tin(100)/rock salt-type calcium oxide (001); ML-r2SCAN+rVV10 with HSE06 band edges; Schottky barrier Φn 2.56 eV
thallium(0001)/orthorhombic perovskite-type calcium titanate (001); ML-r2SCAN+rVV10 with HSE06 band edges; Schottky barrier Φn 0.26 eV